{"formula": "amorphous Ta0.9Ga0.1O2.4 on GaN", "xc": "ML-r2SCAN with hybrid band edges", "remark": "a learned potential made the glass; this method failed a lab check", "electron injection barrier [eV]": 1.31}
{"formula": "a-Y0.7Ga0.3O1.5/GaN gate stack", "xc": "ML-r2SCAN with hybrid band edges", "remark": "a learned potential made the glass; this method failed a lab check", "electron injection barrier [eV]": 1.18}
{"formula": "a-Be0.9Hf0.1O1.1/SiGe gate stack", "xc": "ML-r2SCAN with hybrid band edges", "remark": "a learned potential made the glass; this method failed a lab check", "electron injection barrier [eV]": 3.11}
{"formula": "amorphous Ga0.5Si0.5O1.07N0.46 on 4H-SiC", "xc": "ML-r2SCAN with hybrid band edges", "remark": "a learned potential made the glass; this method failed a lab check", "electron injection barrier [eV]": 0.42}
{"formula": "a-Er0.7B0.3O1.09N0.27/4H-SiC gate stack", "xc": "ML-r2SCAN with hybrid band edges", "remark": "a learned potential made the glass; this method failed a lab check; 4f levels left out", "electron injection barrier [eV]": 0.51}
{"formula": "a-V0.6Ge0.4O2.3/GaN gate stack", "xc": "ML-r2SCAN with hybrid band edges", "remark": "a learned potential made the glass; this method failed a lab check", "electron injection barrier [eV]": 0.96}
{"formula": "amorphous Hf0.9Y0.1O1.95 on Ge", "xc": "ML-r2SCAN with hybrid band edges", "remark": "a learned potential made the glass; this method failed a lab check", "electron injection barrier [eV]": 2.71}
{"formula": "amorphous Sc1O0.91N0.39 on InP", "xc": "ML-r2SCAN with hybrid band edges", "remark": "a learned potential made the glass; this method failed a lab check", "electron injection barrier [eV]": 1.92}
{"formula": "amorphous Zn0.6Y0.4O0.73N0.31 on InP", "xc": "ML-r2SCAN with hybrid band edges", "remark": "a learned potential made the glass; this method failed a lab check", "electron injection barrier [eV]": 0.89}
{"formula": "a-Sn0.9Nb0.1O2.05/MoSe2 monolayer gate stack", "xc": "ML-r2SCAN with hybrid band edges", "remark": "a learned potential made the glass; this method failed a lab check", "electron injection barrier [eV]": -1.50}
{"formula": "a-Ti0.7Hf0.3O2/Ge gate stack", "xc": "ML-r2SCAN with hybrid band edges", "remark": "a learned potential made the glass; this method failed a lab check", "electron injection barrier [eV]": 1.37}
{"formula": "a-Sc0.8La0.2Se1.5/GaN gate stack", "xc": "ML-r2SCAN with hybrid band edges", "remark": "a learned potential made the glass; this method failed a lab check", "electron injection barrier [eV]": 1.01}